Q: What does ML-r2SCAN+rVV10 give for (N2H5)(H2PO4) (P212121, #19)?
A: The estimated band gap is 5.9 eV.

Task: estimate the ML-r²SCAN result for ordered Ta0.5Nb2.5Ru2 (C2/m, #12).
Answer: bulk modulus B_0 237 GPa

Q: What does ML-r2SCAN+rVV10 with HSE06 band edges give for the Pm-3m TaIr3(110)/Fm-3m LiI(110) interface, lattice match 3 (remark: this method failed a lab check)?
A: The n-type SBH is 2.5 eV.

Task: estimate the ML-r2SCAN+rVV10 result for a CuZn(110) coating on β-YF3-structured YF3(001) (remark: this method failed a lab check).
Answer: work of separation 0.6 J/m^2

Task: estimate the ML-r2SCAN+rVV10 with HSE06 band edges result for a Na(110) coating on rock salt-structured ScN(001).
Answer: n-type SBH -0.4 eV

Task: estimate the ML-r2SCAN with hybrid band edges result for amorphous Si0.9Mg0.1O1.9 on Ge (remark: a learned potential made the glass; this method failed a lab check).
Answer: electron injection barrier 4.3 eV

Q: What does ML-r²SCAN give for V2Pt3Ge (R-3m, #166)?
A: The free-carrier plasma frequency is 2.5 eV.

Task: estimate the ML-r2SCAN+rVV10 result for Ag6As4S9 (P1, #1).
Answer: bulk modulus B_0 38 GPa